Learned estimates of DFT results for materials that may not exist (not first-principles results).

According to ML-HSE06 + SOC, In0.125Ga0.875As/In0.75Al0.25P on GaAs(110) (remark: this method failed a lab check) has a valence band offset ΔEv (positive if lower in In0.75Al0.25P) of 0.53 eV.
According to ML-r2SCAN+rVV10 with HSE06 band edges, Au(001) on GeO2(110) (rutile structure) has an electron injection barrier of 0.50 eV.
According to ML-r2SCAN, the PdNb–a-HfO2 interface (remark: a learned potential made the glass) has an unrelaxed W_sep of 2.23 J m⁻².
According to ML-r2SCAN, BiInO8W2 (No. 82) has a shear modulus of 28.5 GPa.
According to ML-r2SCAN, Te2Th(10-11) surface (No. 189) has a specific surface energy of 0.41 J m⁻².
According to ML-HSE06 + SOC, In0.1875Ga0.8125As0.6875Sb0.3125/In0.6875Al0.125Ga0.1875P on InP(001) (remark: this method failed a lab check) has a valence band offset ΔEv (positive if lower in In0.6875Al0.125Ga0.1875P) of 0.70 eV.
At the ML-PBEsol level, HHgRhS5Si(100) surface (No. 62) shows a valence band maximum below the vacuum level of 5.68 eV.
At the ML-HSE06 level, CoMgO3 (No. 70) shows an estimated energy gap of 2.40 eV.
At the ML-r2SCAN+rVV10 level, a neutral Si vacancy in LaLuSiSe3S2 (P-31m) (Si-rich) shows a formation enthalpy of 3.85 eV.
According to ML-r2SCAN, GaTmZn(11-24) surface (No. 194) has a work function Φ of 3.72 eV.
At the ML-HSEsol level, CsLa3O5 (No. 62) shows a formation energy per atom of -3.17 eV atom⁻¹.
At the ML-HSE06 + SOC level, Hg0.6875Zn0.1875Mg0.125S0.0625Te0.9375/MgTe on CdTe(110) (remark: this method failed a lab check) shows a conduction band offset ΔEc (positive if lower in Hg0.6875Zn0.1875Mg0.125S0.0625Te0.9375) of 1.72 eV.
At the ML-r2SCAN+rVV10 level, FePuSi2 (No. 189) shows a formation energy per atom of -0.51 eV atom⁻¹.
According to ML-r2SCAN, Al3Nb on amorphous Al2O3 (remark: a learned potential made the glass; this method failed a lab check) has a metal gate effective work function of 3.73 eV.
According to ML-r2SCAN+rVV10, Cs2Nd2Se3S (R-3m) has a formation energy per atom of -2.08 eV atom⁻¹.
At the ML-r2SCAN with HSE06 band edges level, Zr2Si on a c-BN(001) substrate (remark: this method failed a lab check) shows an electron injection barrier of 3.26 eV.